Neural-network predictions (not first-principles results).

Compound; Space group; Theory; C44 [GPa]
Ti3Zn10Ni19Au12; P63/mmc; ML-DFT-r2SCAN; 47.5
MgAg6Sn; P-6m2, #187; ML-DFT-r2SCAN; 22.5
BaSb2PtO5; P4/mbm, #127; ML-DFT-r2SCAN; 21.7
La2InY; P4/mmm, #123; ML-DFT-r2SCAN; 32.5
Nd2In3Si2; C2/m, #12; ML-DFT-r2SCAN; 53.0
CaLuTl2; P4/mmm, #123; ML-DFT-r2SCAN; 34.8
Hf10SiGeC; Cmcm, #63; ML-DFT-r2SCAN; 67.9
Ba4CaZn5Sn; P-6m2, #187; ML-DFT-r2SCAN; 15.3
Sc3RuPd2; P4/mmm; ML-DFT-r2SCAN; 47.5
AgNiSr2O6; C2/m, #12; ML-r2SCAN+U; 31.0
LaSiIr2Rh; Pmn21, #31; ML-DFT-r2SCAN; 55.9
Ba8Hf2NbFe7Au2; P1, #1; ML-DFT-r2SCAN; 13.0
Ce6CN3F2; C2/m, #12; ML-DFT-r2SCAN; 64.8
KOsO3N; Pnma, #62; ML-DFT-r2SCAN; 10.2
CaLa3Ni6P7; R-3; ML-DFT-r2SCAN; 67.6
Y2Sc3TaAl4Zn8Ga6; P-6m2; ML-DFT-r2SCAN; 69.6
Nb3Si8NiIrPd3; P4/mmm; ML-DFT-r2SCAN; 106.9
VIr5; Cmmm, #65; ML-DFT-r2SCAN; 243.0
Sr9In14Sn6Pt8; P4/mbm, #127; ML-DFT-r2SCAN; 30.1
Al10Zn2Si3Ni2; Pbam, #55; ML-DFT-r2SCAN; 56.7
Cu2Ga2Te3S; P-1, #2; ML-r2SCAN+rVV10 and r2SCAN; 37.0
CaLa2CoO6; C2/m, #12; ML-r2SCAN+U; 49.9
Mg3CdZn2Te6; Cm; ML-r2SCAN+rVV10; 16.1
Mg3Zn3Cr8Sb2; R-3m, #166; ML-DFT-r2SCAN; 41.3
Ca2Ag3ZnAl4; P-4m2, #115; ML-DFT-r2SCAN; 25.1
Fe2SiNi8As3Ir6; Pm, #6; ML-DFT-r2SCAN; 80.6
W3Ir2Ni3; P-62m, #189; ML-DFT-r2SCAN; 127.3
Tb4Co24Sb7P7; R3m; ML-DFT-r2SCAN; 81.8
Li2ZrSe3; P21/m, #11; ML-r2SCAN+rVV10; 24.1
CaHg3As4H4O16; R-3, #148; ML-DFT-r2SCAN; 21.0
Mg8Ni2Pt; C2/m, #12; ML-DFT-r2SCAN; 40.1
La6BiAs2Te3; C2/m; ML-r2SCAN+rVV10; 58.6